BaTi(GeO3)3 (No. 188) (room temperature) — ML-estimated static permittivity: 10.6
Nb1.27O15Sr5Ta2.73 (room temperature) — ML-estimated static permittivity: 37.6
CsZnF3 (room temperature) — ML-estimated static permittivity: 7.5
Be0.19Mg0.81O (room temperature) — ML-estimated static permittivity: 7.9